Estimates, from a fitted model

For each compound: ML-estimated ionization energy [eV]; ML-estimated volume modulus [GPa]; ML-estimated formation enthalpy [eV per atom]; ML-estimated band gap E_g [eV]; ML-estimated thermal conductivity [W m⁻¹ K⁻¹]
KS3Ti: 4.9 28.0 -1.4 1.12 1.12
Na3CeF6: 5.2 50.0 -3.6 4.36 1.96
C4Cl2K2N4W: 6.7 13.1 -0.38 2.87 1.67
Er2HfS5: 6.7 93 -2.1 1.44 1.55
Au3EuS3: 5.3 54 -0.75 1.49 0.90
Fe0.06Al1.94Ag2Bi2Se3Cl8: 6.6 23.8 -1.0 1.89 0.412
Ce2Cu2Se5: 5.3 64 -1.4 0.98 1.11
AgAuF4O4Os: 8.3 25.3 -1.0 1.87 1.03